Estimates, from a fitted model

For each compound: ML-estimated bulk modulus [GPa]; ML-estimated volume per atom [Å³ per atom]; ML-estimated point of fusion [K]
Mn0.3V0.7, 180, 13.1, 1800
TaIn<sub>2</sub>Ag<sub>3</sub>Te<sub>4</sub>Se<sub>3</sub>, 27.8, 28, 1000
MnFeO<sub>3</sub>, 176, 10.2, 1700
BiI<sub>0.3</sub>Br<sub>0.7</sub>O, 41.8, 22, 910
EuHo<sub>2</sub>S<sub>4</sub> (Pnma, #62), 71, 24, 1900
BaPd3S4, 76, 21, 1400
CoFe2, 171, 11.7, 1700
TiHfInSb, 104, 21, 1700